# Values estimated by a neural network for possibly hypothetical materials

* Ca4GeN4 (P2_1/c), Sn incorporated on the N sublattice: ML-DFT-HSE06 (remark: further charges may be stable) acceptor ionization energy (-/0) 1.76 eV
* Ag2BiGaS4 (I-4), vacancy on the S sublattice: ML-DFT-HSE06 (remark: further charges may be stable) acceptor ionization energy (-/0) 1.49 eV